{"formula": "ZnIn2C8N8", "sg": "P-3m1", "xc": "ML-r2SCAN+rVV10", "F_vib including zero-point energy at 600 K [meV per atom]": -25}
{"formula": "loellingite FeAs2", "xc": "ML-r²SCAN", "F_vib including zero-point energy at 600 K [meV per atom]": -100}
{"formula": "In3Si3Ag3Sn3S17", "sg": "Imma", "xc": "ML-r²SCAN", "F_vib including zero-point energy at 600 K [meV per atom]": -138}
{"formula": "CaCr2Ge20", "sg": "Fd-3m", "xc": "ML-r²SCAN", "F_vib including zero-point energy at 600 K [meV per atom]": -155}
{"formula": "Cs2ZrMn3Se8", "sg": "P21/c", "xc": "ML-r2SCAN+rVV10", "F_vib including zero-point energy at 600 K [meV per atom]": -208}
{"formula": "MnFe2S4", "sg": "Pmn21", "xc": "ML-r²SCAN", "F_vib including zero-point energy at 600 K [meV per atom]": -122}
{"formula": "Ba2Mg6Sc2Be3Te14", "sg": "P-1", "xc": "ML-r2SCAN+rVV10", "F_vib including zero-point energy at 600 K [meV per atom]": -187}
{"formula": "KCoF6", "sg": "R-3", "xc": "ML-r2SCAN+U", "F_vib including zero-point energy at 600 K [meV per atom]": -99}
{"formula": "K2PbP4O12", "sg": "I-4", "xc": "ML-r²SCAN", "F_vib including zero-point energy at 600 K [meV per atom]": -32}
{"formula": "Cu2HgZn3Al2Te8", "sg": "C2", "xc": "ML-r²SCAN", "F_vib including zero-point energy at 600 K [meV per atom]": -203}
{"formula": "AcRuSi2", "sg": "P21/m", "xc": "ML-r²SCAN", "F_vib including zero-point energy at 600 K [meV per atom]": -130}
{"formula": "ScCrFe7Ge14F47", "sg": "C2/c", "xc": "ML-r2SCAN+U+rVV10", "F_vib including zero-point energy at 600 K [meV per atom]": -115}